Estimated by a model fitted to DFT

[estimated r2SCAN+rVV10] hexagonal MoN(10-10) on top of pyrite-type CuS2(100): work of separation = 1.42 J/m²
[estimated r2SCAN+rVV10] film of Cu3Au(111) on YSi(111) (CrB type) (remark: this method has passed no lab check, and failed one on pairs that react): work of separation = 2.34 J/m²
[estimated r2SCAN+rVV10] trigonal Sc2C(0001) on top of orthorhombic InI(010) (remark: this method failed a lab check: work of separation): work of separation = 1.68 J/m²
[estimated r2SCAN+rVV10] film of Os(0001) on Ta-terminated TaB2(0001) (aluminium diboride type) (remark: this method has passed no lab check, and failed one on pairs that react): work of separation = 6.15 J/m²
[estimated r2SCAN+rVV10] perovskite CaSnO3(010) on top of rock-salt LiF(100): work of separation = 1.06 J/m²
[estimated r2SCAN+rVV10] Pm-3m TmMg(100) on P42/mnm TiO2(100) (remark: this method failed a lab check: work of separation): work of separation = 2.7 J/m²
[estimated r2SCAN+rVV10] tetragonal ZrSiSe(001) on top of cubic Nb3Al2C(100): work of separation = 1.56 J/m²
[estimated r2SCAN+rVV10] orthorhombic Nb5B6(010) on top of γ-Li3PO4(100) (remark: this method failed a lab check: work of separation): work of separation = 0.74 J/m²
[estimated r2SCAN+rVV10] α-Pt2Si(100) on top of delafossite PtCoO2(01-12): work of separation = 2.07 J/m²
[estimated r2SCAN+rVV10] spinel Mg2GeO4(111) on top of trigonal Cs2PtC2(10-10): work of separation = 0.79 J/m²
[estimated r2SCAN+rVV10] hexagonal C(0001) on top of orthorhombic InGaN2(010) [wurtzite (10-10)] (remark: this method failed a lab check: work of separation): work of separation = 0.47 J/m²
[estimated r2SCAN+rVV10] CsCl-type SmRh(100) on top of rhombohedral NaYS2(0001) (remark: this method failed a lab check: work of separation): work of separation = 1.08 J/m²
[estimated r2SCAN+rVV10] rhombohedral Y2C(0001) on top of pyrite-type PtAs2(100) (remark: this method failed a lab check: work of separation): work of separation = 3.08 J/m²
[estimated r2SCAN+rVV10] body-centered tetragonal In(101) on top of CaCu5-type YCo5(11-21): work of separation = 2.79 J/m²
[estimated r2SCAN+rVV10] tetragonal W5Si3(101) on top of AlB2-type YSi2(10-11): work of separation = 2.9 J/m²
[estimated r2SCAN+rVV10] cubic CdTe(111)B on top of trigonal TiS2(0001): work of separation = 0.4 J/m²
[estimated r2SCAN+rVV10] fcc Cu(111) on top of B1 KI(110) (remark: this method failed a lab check: work of separation): work of separation = 0.44 J/m²
[estimated r2SCAN+rVV10] rhombohedral Ti5Al2C3(0001) on top of hexagonal TaB2(10-11): work of separation = 4.53 J/m²
[estimated r2SCAN+rVV10] cubic CeO2(110) on top of trigonal BeF2(01-11): work of separation = 0.95 J/m²
[estimated r2SCAN+rVV10] P63/mmc Os(0001) on F-43m InSb(110) (remark: this method failed a lab check: work of separation): work of separation = 1.96 J/m²
[estimated r2SCAN+rVV10] cubic ScAl3(111) on top of hexagonal TaSi2(0001): work of separation = 3.4 J/m²
[estimated r2SCAN+rVV10] film of Re(0001) on HfO2(210) (polar orthorhombic hafnia structure) (remark: this method failed a lab check: a work of adhesion's change between two substrates): work of separation = 1.76 J/m²
[estimated r2SCAN+rVV10] zinc-blende ZnTe(100) on top of tetragonal ThOTe(001): work of separation = 0.44 J/m²
[estimated r2SCAN+rVV10] Pm-3m PdCu3(110) on Pnma NiSi(001): work of separation = 3.53 J/m²
[estimated r2SCAN+rVV10] D8m V5Si3(110) on top of B2 TbMg(111): work of separation = 2.89 J/m²
[estimated r2SCAN+rVV10] trigonal CaSb2O6(10-12) on top of chalcopyrite CaGeN2(001): work of separation = 2.5 J/m²
[estimated r2SCAN+rVV10] hexagonal ZnO(11-20) on top of cubic TlBr(110): work of separation = 0.55 J/m²
[estimated r2SCAN+rVV10] film of Sc(0001) on Al-terminated V2AlC(0001) (211 MAX type) (remark: this method has passed no lab check, and failed one on pairs that react): work of separation = 3.2 J/m²
[estimated r2SCAN+rVV10] α-Ti3AlC2(0001) on top of cubic TiIr3(100): work of separation = 6.38 J/m²
[estimated r2SCAN+rVV10] P4/mbm Nb3Si2(111) on R-3m Bi2Te3(0001) (remark: this method failed a lab check: work of separation): work of separation = 1.9 J/m²
[estimated r2SCAN+rVV10] orthorhombic YSi(010) on top of TaN(11-20) [P-62m]: work of separation = 2.63 J/m²
[estimated r2SCAN+rVV10] cubic ScSe(100) on top of perovskite KMgH3(110) (remark: this method failed a lab check: work of separation): work of separation = 0.96 J/m²